Estimates, from a fitted model

# ML-estimated direct bandgap [electron volts]; ML-estimated compression modulus [GPa]; ML-estimated highest phonon frequency [cm⁻¹]; ML-estimated room-temperature thermal conductivity [W/mK]
Cs<sub>2</sub>SBr<sub>6</sub> | 2.5 13.5 305 0.56
Er2Se5O13 (P-1) | 4.8 41.4 907 1.50
Sb<sub>2</sub>Se<sub>0.45</sub>S<sub>2.55</sub> | 1.5 28.5 317 1.03
Y<sub>4</sub>N<sub>2</sub>O<sub>3</sub> | 2.9 141 604 3.89
Si<sub>0.026</sub>Ge<sub>0.966</sub>Sn<sub>0.0074</sub>Ag<sub>0.0006</sub> | 0.9 72 359 10.8
trigonal Co<sub>2</sub>In<sub>2</sub>S<sub>5</sub> (P-3m1, trigonal) | 1.3 51 395 3.25
Rb<sub>2</sub>TeSe<sub>4</sub> | 1.7 16.3 242 0.59
Ce<sub>2</sub>MgS<sub>4</sub> | 1.9 68 345 1.54